Properties predicted by machine learning for real and hypothetical materials.

hexagonal Au3CaCd2 (P63/mmc) was studied in ML-DFT (r2SCAN), where its optical reflectivity R at 650 nm equals 75.9 %.